Neural-network predictions for materials that may not exist (not calculations):

Q: What does ML-r2SCAN+rVV10 and r2SCAN give for cubic Cd4TeS3 (#215)?
A: The C11 is 66 GPa.

Task: estimate the ML-DFT-r2SCAN result for Y4AuCu2Zn (R-3m).
Answer: C11 126 GPa

Task: estimate the ML-DFT-r2SCAN result for orthorhombic ZrSb2Ir15Pt3Rh16 (#51).
Answer: C11 520 GPa

Task: estimate the ML-DFT-r2SCAN result for TmPd2Ge (Pnma).
Answer: C11 186 GPa